Rough figures, taken from calculations and perturbed at random.

With approximate DFT (r2SCAN), the 3D migration energy barrier E_m for W interstitial migration in bixbyite scandium oxide (2+ charge state, unpaired electrons: 2) is 2.48 eV.
The table lists the approximate hybrid DFT (HSE06) E_mig within the (1 0 0) plane for Cu migration by the interstitial mechanism in ZrO2 (P21/c, monoclinic, charge +1) as about 1.71 eV.
For Hf interstitial migration in diamond-cubic carbon (neutral charge state), the 3D migration energy barrier E_m at the approximate DFT (r2SCAN) level of theory is 3.0 eV.
Method: approximate hybrid DFT (HSE06); property: migration energy along [1 0 1]; structure: Sb interstitial migration in monoclinic zirconia (5+ charge state) (remark: r2SCAN's barrier changed by -0.31 eV from the smaller supercell to the larger, so it may not be converged in the cell's size); value: 2.63 eV.
The 3D migration energy barrier E_m that approximate DFT (r2SCAN) assigns to Ag interstitial migration in garnet YAG (1+ charge state) is 1.01 eV.
The approximate hybrid DFT (HSE06) 3D migration energy barrier E_m for Ge-vacancy-assisted migration of Ge-site P in diamond-cubic germanium (1- charge state) (remark: At the lowest form or the saddle a carrier is only weakly bound, and spreads over much of the supercell) is about 1.21 eV.
Density functional theory with approximate hybrid DFT (HSE06) puts the migration energy along [0 0 1] for S interstitial migration in polar orthorhombic hafnium oxide (2- charge state) at 0.9 eV.
The approximate hybrid DFT (HSE06) functional places the 3D migration energy barrier E_m for Cu interstitial migration in bixbyite indium oxide (1+ charge state) at about 0.70 eV.
